Surrogate-model predictions

With surrogate r2SCAN+rVV10, we obtain for the tantalum monoboride (111)/manganese telluride (0001) interface (remark: this method failed a lab check: work of separation) a work per unit area to separate the interface into two free surfaces of 1.43 J m-2.
Calculations on the RbSmS₂ (101̄4)/CuBSe₂ (110) interface with surrogate r2SCAN+rVV10 yield a work per unit area to separate the interface into two free surfaces of 0.38 J m-2.